Surrogate-model predictions

| compound | functional | remark | result |
|---|---|---|---|
| Fd-3m ZnGa2O4(111) on P63/mmc MoTe2(0001) | ML-predicted r2SCAN+rVV10 | - | work of interfacial separation 0.6 J/m² |
| P42/mnm RuO2(101) on I4/mcm TlInTe2(110) | ML-predicted r2SCAN+rVV10 | this method failed a lab check: work of separation | work of interfacial separation 0.9 J/m² |
| P2/c Lu2WO6(101) on Fm-3m SrO(100) | ML-predicted r2SCAN+rVV10 | - | work of interfacial separation 1.5 J/m² |
| Fm-3m CaO(100) on Fm-3m Cs2PbCl6(100) | ML-predicted r2SCAN+rVV10 | - | work of interfacial separation 0.2 J/m² |
| I4/mmm Hf3Te2(001) on Pm-3m Ti3AlN(110) | ML-predicted r2SCAN+rVV10 | - | work of interfacial separation 1.8 J/m² |
| Pm-3m CuAu3(110) on P63/mmc Pt2Si3(0001) | ML-predicted r2SCAN+rVV10 | - | work of interfacial separation 2.5 J/m² |
| Pna21 MgSiN2(010) on P4/nmm TmOI(001) | ML-predicted r2SCAN+rVV10 | - | work of interfacial separation 0.3 J/m² |
| P63/mmc Hf(0001) on C2/m TaAs2(10-1) | ML-predicted r2SCAN+rVV10 | - | work of interfacial separation 3.1 J/m² |
| Ti(0001) on Ta-ended TaN(10−12) (tungsten carbide structure) | ML-predicted r2SCAN+rVV10 | this method has passed no lab check, and failed one on pairs that react | work of separation (WoS) 4.2 J/m² |
| I-42d CuInSe2(103) on P-4m2 AlInP2(100) [zincblende (110)] | ML-predicted r2SCAN+rVV10 | - | work of interfacial separation 1 J/m² |
| Fd-3m Ti2C(100) on Fm-3m TiN(100) | ML-predicted r2SCAN+rVV10 | - | work of interfacial separation 4.5 J/m² |
| V(110) on top of ZnF2(100) | ML-predicted r2SCAN+rVV10 | this method has passed no lab check, and failed one on pairs that react | work of separation (WoS) 2.6 J/m² |
| Fm-3m HfB12(100) on Pm-3m YMg(110) | ML-predicted r2SCAN+rVV10 | - | work of interfacial separation 3.5 J/m² |
| Pnma Ir3Si4(100) on P6/mmm LaGa2(10-12) | ML-predicted r2SCAN+rVV10 | - | work of interfacial separation 2.6 J/m² |
| I4/mmm Pa(110) on P63/mmc Hf2S(0001) | ML-predicted r2SCAN+rVV10 | - | work of interfacial separation 3.4 J/m² |
| P63/mmc Ru(10-11) on P6322 SrTa4O11(10-12) | ML-predicted r2SCAN+rVV10 | this method failed a lab check: work of separation | work of interfacial separation 1.7 J/m² |